Machine-learned estimates follow: all values approximate what the named method would give, and none is a calculation or measurement. Some random noise has been added.

The table lists the ML-predicted HSE06 binding energy (neutral pair relative to its separate neutral parts, positive if bound) for C substituting for Ge and substitutional Sb side by side in germanium as 0.4 eV.
The ML-predicted HSE06 value of the association energy (energy released on pairing, with all species neutral) for Si (Fd-3m) with one O atom in place of a host Si atom sitting right next to the Cr_i defect is 2.0 eV.
The ML-predicted HSE06 result for the binding energy (separated minus paired, all defects neutral) of a defect pair in germanium with La on the Ge sublattice next to substitutional Ca on the Ge site is 2.4 eV.
The ML-predicted HSE06 data give the incremental binding energy (separate cluster and interstitial minus the combined complex, all neutral) for the dopant-decorated vacancy NV in germanium after capturing the Pd interstitial as 3.2 eV.
The ML-predicted HSE06 data give the pairing energy (isolated neutral defects minus neutral pair, positive if bound) for an interstitial S atom with an extra Al atom between lattice sites as its nearest neighbour in SiGe, ordered as zinc blende (the real alloy is random) as 1.3 eV.
Next is a complex of the La_Si substitutional defect and Co on the Ge sublattice at nearest-neighbour separation in SiGe, ordered as zinc blende (the real alloy is random), where ML-predicted HSE06 puts the defect binding energy (pair and separate parts all uncharged, positive means bound) at 2.1 eV.
The short answer is that the ML-predicted HSE06 association energy (energy released on pairing, with all species neutral) for a substitutional Ni atom and Cu on the Si sublattice in adjacent positions in the silicon lattice is 0.3 eV.
With exchange and correlation described by ML-predicted HSE06, the trapping energy (energy released when the neutral cluster binds one more neutral interstitial) for the complex formed when an interstitial Zn atom joins a vacant site bordered by four Te in substitutional positions in germanium is 0.9 eV.
Note on the Zr-on-Si substitution directly beside the Pd interstitial in SiGe: pair binding energy (neutral charge states, negative if unbound) with ML-predicted HSE06 is 1.46 eV.
In the case of the defect in germanium made by adding interstitial F to the vacancy-dopant cluster Mg4V, the neutral-interstitial binding energy from ML-predicted HSE06 is about 4.76 eV.
For the binding energy (neutral pair relative to its separate neutral parts, positive if bound) of Mg at a site normally held by Ge directly beside the Ni interstitial in Ge, ML-predicted HSE06 yields 1.57 eV.
The ML-predicted HSE06 functional places the association energy (energy released on pairing, with all species neutral) for a single N interstitial and F at an interstitial site side by side in SiGe at 1.90 eV.
For the nearest-neighbour configuration of the Ge vacancy and Na occupying one Si site in SiGe, ordered as zinc blende (the real alloy is random), we find the ML-predicted HSE06 neutral binding energy (referenced to the two isolated neutral defects, positive if pairing is favoured) to be 2.61 eV.
When the Nb interstitial bound to a complex of one vacancy and three Ga on adjoining lattice sites in germanium (remark: all defects neutral) is treated with ML-predicted HSE06, the interstitial trapping energy is 2.5 eV.
With the ML-predicted HSE06 functional, the neutral complex binding energy for a defect pair in silicon with the Ta interstitial next to the La-on-Si substitution works out to about 2.5 eV.
System: Si (Fd-3m) with the Bi-on-Si substitution sitting right next to a single Zr atom replacing Si; functional: ML-predicted HSE06; neutral complex binding energy: 1.73 eV.
Here the pairwise binding energy for substitutional Ta on the Ge site adjacent to a single As atom replacing Ge in SiGe, ordered as zinc blende (the real alloy is random) (remark: all defects neutral) is given by ML-predicted HSE06 as 0.6 eV.
Next is substitutional W on the Si site as a nearest neighbour of Ag at an interstitial site in SiGe, where ML-predicted HSE06 puts the neutral complex binding energy at 1.22 eV.
